Predictions of a model fitted to DFT for materials that may not exist (not calculations):

Task: estimate the ML-DFT (r2SCAN) result for BeZnSi₂As₄ (I4̄).
Answer: highest longitudinal phonon frequency at gamma 498 cm-1

Task: estimate the ML-r2SCAN+U result for Rb₂NiO₂ (Cmc2₁).
Answer: highest longitudinal phonon frequency at gamma 724 cm-1

Task: estimate the ML-DFT (r2SCAN) result for MgBeS₂ (R3m).
Answer: highest longitudinal phonon frequency at gamma 592 cm-1

Task: estimate the ML-DFT (r2SCAN) result for ZnAsF₅ (P1̄).
Answer: highest longitudinal phonon frequency at gamma 647 cm-1

Q: What does ML-r2SCAN+rVV10 give for Cs₆IBr₅ (P3̄)?
A: The highest longitudinal phonon frequency at gamma is 132 cm-1.

Q: What does ML-DFT (r2SCAN) give for Na₃GaSeO₄F₄ (P2₁)?
A: The highest longitudinal phonon frequency at gamma is 937 cm-1.

Q: What does ML-r2SCAN+rVV10 give for MgGaAlTeSe₃ (P1)?
A: The highest longitudinal phonon frequency at gamma is 377 cm-1.

Task: estimate the ML-DFT (r2SCAN) result for ordered Cd₀.₆Zn₀.₄Te₀.₂Se₀.₈ (C2).
Answer: highest longitudinal phonon frequency at gamma 224 cm-1

Task: estimate the ML-DFT (r2SCAN) result for double perovskite Sr₂YBiO₆.
Answer: highest longitudinal phonon frequency at gamma 657 cm-1

Q: What does ML-DFT (r2SCAN) give for GeSeZn (F4̄3m)?
A: The highest longitudinal phonon frequency at gamma is 244 cm-1.

Task: estimate the ML-r2SCAN+U result for FeMnSi2O6 (C2/c).
Answer: highest longitudinal phonon frequency at gamma 1119 cm-1

Task: estimate the ML-DFT (r2SCAN) result for Li₆Ba₃Ta₂O₁₁ (Pmma).
Answer: highest longitudinal phonon frequency at gamma 794 cm-1

Task: estimate the ML-r2SCAN+rVV10 result for Mg9In8Te18S3 (P21/c).
Answer: highest longitudinal phonon frequency at gamma 350 cm-1

Q: What does ML-DFT (r2SCAN) give for Cu₂ZnSiS₄ (Pmn2₁)?
A: The highest longitudinal phonon frequency at gamma is 535 cm-1.

Task: estimate the ML-r2SCAN+U result for Fe₃GaO₆ (Pna2₁).
Answer: highest longitudinal phonon frequency at gamma 733 cm-1

Q: What does ML-r2SCAN+rVV10 give for AgLuZrS4 (Imma)?
A: The highest longitudinal phonon frequency at gamma is 352 cm-1.

Q: What does ML-r2SCAN+rVV10 give for InGaCl4 (Pnma)?
A: The highest longitudinal phonon frequency at gamma is 395 cm-1.

Task: estimate the ML-r2SCAN+rVV10 result for HgTlS (P3m1).
Answer: highest longitudinal phonon frequency at gamma 278 cm-1

Task: estimate the ML-r2SCAN+rVV10 result for U2B4Se3S9 (C2/c).
Answer: highest longitudinal phonon frequency at gamma 959 cm-1

Q: What does ML-DFT (r2SCAN) give for CuCa2AlSe4 (I-4)?
A: The highest longitudinal phonon frequency at gamma is 373 cm-1.

Q: What does ML-DFT (r2SCAN) give for Sr₃Al₂Ga₂Ge₃N₁₃ (P1̄)?
A: The highest longitudinal phonon frequency at gamma is 989 cm-1.

Q: What does ML-r2SCAN+rVV10 give for CoSc₇I₁₂ (R3̄)?
A: The highest longitudinal phonon frequency at gamma is 287 cm-1.

Task: estimate the ML-r2SCAN+rVV10 result for ScAgSe₂ (Cm).
Answer: highest longitudinal phonon frequency at gamma 290 cm-1

Task: estimate the ML-r2SCAN+U result for KEuF₄ (Pnma).
Answer: highest longitudinal phonon frequency at gamma 465 cm-1

Task: estimate the ML-DFT (r2SCAN) result for BaSc3CO8 (P-1).
Answer: highest longitudinal phonon frequency at gamma 1417 cm-1

Task: estimate the ML-DFT (r2SCAN) result for Hf₂VPt₄Sb₄ (I4̄2m).
Answer: highest longitudinal phonon frequency at gamma 239 cm-1

Task: estimate the ML-r2SCAN+rVV10 result for Sr₃In₂P₄ (Pnnm).
Answer: highest longitudinal phonon frequency at gamma 331 cm-1

Q: What does ML-r2SCAN+rVV10 give for SrBrCl (Pnma)?
A: The highest longitudinal phonon frequency at gamma is 229 cm-1.

Task: estimate the ML-DFT (r2SCAN) result for MgMnCr4S8 (F-43m).
Answer: highest longitudinal phonon frequency at gamma 396 cm-1

Q: What does ML-DFT (r2SCAN) give for NaYF₄ (I4₁/a)?
A: The highest longitudinal phonon frequency at gamma is 507 cm-1.

Task: estimate the ML-r2SCAN+rVV10 result for CsAl₂S₃ (Cmcm).
Answer: highest longitudinal phonon frequency at gamma 534 cm-1

Task: estimate the ML-DFT (r2SCAN) result for Li₄CaYIn₃N₆ (P2₁/c).
Answer: highest longitudinal phonon frequency at gamma 655 cm-1